Machine-learning estimates, not calculations

formula; method; remark; W_sep [J m-2]
hexagonal Ti2InN(0001)/tetragonal SnO(001) interface; ML-estimated r2SCAN+rVV10; this method failed a lab check: work of separation; 1.82
Cmc21 Cs2Se3(010) on Fd-3m C(100); ML-estimated r2SCAN+rVV10; -; 0.72
Fm-3m Ir2P(110) on R-3m CaGa2As2(11-20); ML-estimated r2SCAN+rVV10; this method failed a lab check: work of separation; 2.39
fcc Pt(100)/cubic CeO2(110) interface; ML-estimated r2SCAN+rVV10; this method failed a lab check: work of separation; 1.72
cubic TiRu(100)/cubic Rb2SnCl6(110) interface; ML-estimated r2SCAN+rVV10; this method failed a lab check: work of separation; 1.89
h-YInO3(10-10)/orthorhombic Ba3P4(110) interface; ML-estimated r2SCAN+rVV10; -; 1.37
Pnma Ni3B(001) on Pnma Cr3C(010); ML-estimated r2SCAN+rVV10; -; 5.61
hexagonal CuS(0001)/hexagonal YCu5(0001) interface; ML-estimated r2SCAN+rVV10; -; 2.5